Output of a DFT surrogate for real and hypothetical materials (not calculations).

Task: estimate the ML-RPBE result for the (0001) surface of rhombohedral K$_4$Ta$_3$NbO$_{12}$ in R-3m, No. 166.
Answer: adsorption energy of O by RPBE 3.26 eV

Q: What does ML-HSE give for monoclinic BaLa$_2$Al$_2$TiO$_9$ in C2, No. 5?
A: The predicted band gap is 4.36 eV.